Estimates, from a fitted model

# ML-estimated longitudinal sound velocity [mm/μs]; ML-estimated Debye temperature [K]; ML-estimated incompressibility [GPa]; ML-estimated volume per atom [Å³]
W0.99V0.01 (Im-3m) | 5.2 385 313 15.77
Ce2B | 3.40 213 46.5 22.7
LuNi0.9Co0.1Sb | 4.46 312 106 20.0
Ti0.5Mn1.5SnC | 5.1 357 117 13.49
Na11Cd2As5 | 3.82 255 27.8 26.1
Rh3C | 5.7 381 266 11.96
YSiRh | 5.6 364 127 17.84
SnBiSeO | 3.31 185 59 22.7
Li2P3Ni3HO12 | 6.7 597 90 9.95
LuNi0.82Co0.18Sb | 4.45 307 103 20.2
Ca0.03Eu0.97Cu1.75P2 | 4.64 291 78 17.15
Gd2HfCrGa3 | 4.30 277 84 20.5
Ba4ZrAs4 (P-43n) | 3.48 194 36.3 34.2
Cu2Ga0.17Ge0.83Se3 | 3.67 244 51 21.7
Mg3In2Ge3O12 | 6.7 524 146 11.18